Task: estimate the ML-r2SCAN+rVV10 result for CuMg2Se6 (P-3).
Answer: predicted bandgap 0.00 eV